Please note that all values here are machine-learned estimates of the indicated method's results, not actual calculations or measurements. Some random noise has been added.

ML-estimated HSE06 | the C<sub>Si</sub>–Pd<sub>Si</sub> complex in diamond cubic silicon | binding energy (positive if they attract) (between neutral defects) | about 0.6 eV
If you need the pairing energy (neutral pair from neutral constituents, positive if bound) for a defect pair of a N interstitial and a F substitutional in germanium (Ge), ML-estimated HSE06 gives 2.9 eV.
The ML-estimated HSE06 prediction for the binding energy (neutral pair from neutral constituents, isolated defects minus complex) of interstitial Fe next to interstitial Pd in rutile GeO2 (P42/mnm) is 0.6 eV.
The table lists the ML-estimated HSE06 Eb (positive means attraction) for neutral defects for the complex formed by substitutional Se on the O site and substitutional Mo on the Zn site in wurtzite ZnO (P6_3mc) as 0.3 eV.
For the (Fe_Ge–Hf_i) defect complex in diamond-cubic Ge, ML-estimated HSE06 gives the binding energy Eb (neutral pair from neutral constituents, positive if bound) as about 2.79 eV.
Going by ML-estimated HSE06, the vacancy-dopant cluster binding energy (amount by which the neutral cluster lies below all its isolated neutral parts) for the vacancy-dopant cluster As2PV in Si-I should be about 5.2 eV.
Applied to a layer of Ru(0001) on a substrate of CdF2(111) with S at 2.3 atoms per nm² sandwiched between them (remark: this method failed a lab check: a work of adhesion's change between two substrates), ML-estimated r2SCAN+rVV10 gives the interfacial work of separation as 0.8 J/m².
ML-estimated r²SCAN predicts the energy of segregation (dopant at the optimal interface site minus dopant in the semiconductor) for Au (fcc) on Si(001) with a single Ag interstitial at the interface (remark: an idealized interface) to be -2.20 eV.
This section concerns an interstitial W atom added to the vacancy-dopant cluster Mg2V in diamond cubic Si (Fd-3m) (remark: all defects neutral), whose stepwise interstitial binding energy in ML-estimated HSE06 is 3.0 eV.
The ML-estimated r2SCAN+rVV10 functional places the work of separation after relaxation for In(101)/TiSi(001) with H at a dose of 6.8e14 cm^-2 between film and substrate (remark: this method has passed no lab check, and failed one on pairs that react) at about 1.1 J/m².
The ML-estimated r²SCAN functional places the interface segregation energy for LaGa2 on Si(001) with the Au interstitial at the interface (remark: an idealized interface) at about -3.2 eV.
The table lists the ML-estimated HSE06 binding energy (positive if they attract) (between neutral defects) for N substituting for O paired with Ag substituting for Si (N_O–Ag_Si) in zirconium(IV) silicate (I4₁/amd, tetragonal) as about 1.0 eV.
At the ML-estimated HSE06 level, the binding energy (positive if they attract) (between neutral defects) for a tin monovacancy complexed with silver incorporated on the tin sublattice in α-SnO is -0.1 eV.
Our ML-estimated r²SCAN estimate of the interface segregation energy (lowest-energy interface site minus semiconductor bulk site) for an extra Co atom between lattice sites at an interface site in the a-Si0.7Ge0.3O2/Si(001) stack (remark: an idealized interface; a learned potential made the glass) is -0.5 eV.
